Estimates, from a fitted model

# ML-estimated band gap [eV]; ML-estimated volume per atom [Å^3]; ML-estimated thermal expansion coefficient α [ppm/K]
Ca2Si5N8 is 4.5 11.59 4.5
Ge0.04Pb0.96Se is 0.23 28.6 19.5
Cs$_{0.25}$Rb$_{0.75}$SbTeO$_6$ is 3.0 15.10 9.0
Mg$_2$Ge$_{0.48}$Si$_{0.52}$ is 0.75 21.5 13.5
Cu$_2$B$_3$BrN$_4$ is 2.7 12.66 10.4
Si$_{0.8}$Ge$_{0.2}$O$_2$ is 7.3 12.75 11.2
Ba6Ti5O15.9S0.1 is 3.3 13.56 9.7
AsBaBrO$_2$ (I4/mmm, no. 139) is 3.9 21.3 20.1